compound & space group & system & functional & remark & result \\
\hline
Cu2PdAu6 & P-3m1 & - & ML-r²SCAN & - & interband imaginary permittivity ε″ at 2 eV 10 \\
monoclinic Mg$_{12}$Al$_3$Zn$_2$Ir$_3$ & C2/m & - & ML-r²SCAN & - & color coordinate L* 83 \\
monoclinic Na$_3$SbO$_4$ & P2/c & - & ML-r²SCAN & - & frequency ω of the strongest infrared-active mode 419 1/cm \\
tetragonal ZrSiS(001) on top of hexagonal Ru(10$\bar{1}$1), lattice match 4 & - & - & ML-r2SCAN+rVV10 & - & work function of the film minus that of the substrate -0.3 eV \\
orthorhombic LaYGe$_2$O$_7$ & Imma & - & ML-r2SCAN+SOC & - & spin splitting ΔE$_{VB}$ 0.0 meV \\
rhombohedral Y$_2$RhAs$_3$ & R$\bar{3}$m & - & ML-r²SCAN & - & hyperbolic bandwidth 0.00 eV \\
tetragonal ScNaVMoO$_6$ & P4/nmm & - & ML-r²SCAN & - & ferromagnetic stabilization energy relative to the lowest competing magnetic order -26 meV per magnetic atom \\
trigonal UAu$_2$P$_2$ & P$\bar{3}$m1 & - & ML-r²SCAN & - & ρλ product along the best axis 28 ×10⁻¹⁶ Ω m² \\
K3FeSbSe4 & Aea2 & - & ML-HSE06 & - & estimated direct band gap 2.2 eV \\
tetragonal YCuSi$_3$ & I4mm & - & ML-r²SCAN & - & Fermi-level density of states 0.29 per eV per atom \\
tetragonal Ca$_2$Pt$_4$AgAs$_3$ & P$\bar{4}$m2 & - & ML-r²SCAN & - & spectral reflectance R(λ) at 633 nm 48 % \\
monoclinic Y$_4$Mg$_3$Mn$_2$ & P2/m & - & ML-r²SCAN & - & largest local moment 3.8 Bohr magnetons \\
cubic Ta$_3$CoC$_4$ & Pm$\bar{3}$m & - & ML-GGA-PBEsol & - & density ρ 13 g/cm³ \\
monoclinic Tl$_3$AgW$_4$O$_{14}$ & C2/c & - & ML-r2SCAN+SOC & - & k-linear spin-splitting coefficient of the valence band 0.000 eV Å \\
orthorhombic BaPb$_3$S$_4$ & Cmmm & - & ML-r2SCAN+rVV10 and r2SCAN & - & largest ω$_{LO}$ among the polar modes 235 1/cm \\
orthorhombic Rb$_2$HfTeSe$_2$ & Cmcm & - & ML-r2SCAN+SOC & - & k-linear spin-splitting coefficient of the valence band 0.000 eV Å \\
orthorhombic Tc$_3$O$_8$ & Cmmm & neutral oxygen-site vacancy, O-rich chemical potentials & ML-r²SCAN & - & unrelaxed defect formation energy 3.7 eV \\
Mg4Fe3Ag & R-3m & - & ML-r²SCAN & - & spectral reflectance R(λ) at 633 nm 63 % \\
BaNiPb3 & Cmcm & - & ML-r²SCAN & - & elastic constant C$_{33}$ 77 GPa \\
orthorhombic CdGaSbSe & Pca2$_1$ & - & ML-r2SCAN+rVV10 shifted to the HSE06 gap & - & maximum theoretical PV efficiency for a 0.5-micrometer-thick absorber (direct absorption only) 28 % \\
orthorhombic LiNiVO$_4$ & Pnma & - & ML-r2SCAN+U & - & gap to the next-higher conduction band in the same spin channel 0.0 eV \\
tetragonal LaRuGe & P4/nmm & - & ML-r²SCAN & - & ZPE 27 meV/atom \\
Fe4Co4Ir4Pt & Ibam & - & ML-r²SCAN & probably metallic, and in good metals electrons carry most of the heat & minimum lattice thermal conductivity 1.0 W/(m K) \\
orthorhombic BaPdSn$_3$ & Cmcm & - & ML-r²SCAN & - & ħω_p (intraband, unscreened) 4.4 eV \\
Cu3NiO4 & Pmm2 & - & ML-r²SCAN & - & estimated derivative of the smallest direct gap with respect to ln V 0.1 eV \\
rhombohedral Cd$_3$(CO$_3$)$_2$ & R$\bar{3}$c & - & ML-r²SCAN & - & m* of holes parallel to the (001) plane 1.5 m_e \\
cubic YBe$_4$Al & F$\bar{4}$3m & - & ML-r²SCAN & - & plasmonic FOM (−Re ε/Im ε) at 633 nm 0.1 \\
Zr2IrPtCu2In2 & P-4m2 & - & ML-r²SCAN & - & bulk modulus B 159 GPa \\
marcasite-type CuSe$_2$(101) on top of tetragonal HfH$_2$(101), lattice match 3 & - & - & ML-r2SCAN+rVV10 & - & shortest distance across the interface 2.3 angstrom \\
tetragonal KTlZnH$_4$ & I4mm & - & ML-r²SCAN & - & m$_n$* parallel to the (001) plane 0.4 m_e \\
orthorhombic RhSn$_6$ & Cmcm & - & ML-r²SCAN & - & Im(ε) at 633 nm 33 \\
monoclinic NaCrCl$_4$ & C2/c & - & ML-r2SCAN+U+rVV10 shifted to the HSE06 gap & - & Δn (long-wavelength limit) 0.05 \\